a-As<sub>14</sub>Ni<sub>17</sub>Se<sub>69</sub>; ML-r2SCAN meta-GGA (remark: a learned potential made the glass); zero-frequency dielectric constant 11
a-Al<sub>0.87</sub>Si<sub>0.09</sub>La<sub>0.04</sub>O<sub>x</sub>N<sub>y</sub> (N/(N+O) = 0.44); ML-r2SCAN meta-GGA (remark: a learned potential made the glass); zero-frequency dielectric constant 10